Estimates for ideal, clean interfaces

When Nb (110) in contact with Y-terminated aluminium diboride-type YB2 (11−21) is calculated with ML-r2SCAN+rVV10 (remark: this method has passed no lab check, and failed one on pairs that react), the work of separation is 2.2 J/m².

We ran ML-r2SCAN+rVV10 on a film of tetragonal Ni3P (101) on β-TeO3 (10-11) (remark: this method failed a lab check: work of separation) and found that its work of separation is 3.21 J/m².

When a film of hexagonal NbAu2 (10-10) on monoclinic Y2S3 (10-1) is calculated with ML-r2SCAN+rVV10 (remark: this method failed a lab check: work of separation), the work of separation is 1.67 J/m².

We ran ML-r2SCAN+rVV10 on a film of face-centered cubic Au (111) on monoclinic TaSb2 (001) and found that its work of separation is 2.6 J/m².

We ran ML-r2SCAN+rVV10 on a film of cubic ZnAl2O4 (100) on α-CaF2 (110) and found that its work of separation is 1.04 J/m².

When a film of cubic NaCl (100) on trigonal HfSe2 (0001) is calculated with ML-r2SCAN+rVV10, the work of separation is 0.2 J/m².

We ran ML-r2SCAN+rVV10 on a film of D0a Cu3Al (100) on cubic Ti2C (111) and found that its work of separation is 4.09 J/m².

When Fm-3m Al(100) on Pnma LaLuO3(100) is calculated with ML-r2SCAN+rVV10 (remark: this method failed a lab check: work of separation), the work of separation is 1.42 J/m².